Approximate values from a learned model for materials that may not exist (not calculations):

When amorphous Cr59Ca41 oxynitride with 21% N is calculated with ML-r2SCAN+rVV10 (remark: a learned potential made the glass), the Young's modulus E is 75 GPa.
When ZnO/1L MoTe2 is calculated with ML-r2SCAN with hybrid band edges (remark: a learned potential made the glass; this method failed a lab check), the conduction-band offset ΔE_c (ZnO minus MoTe2) is -0.04 eV.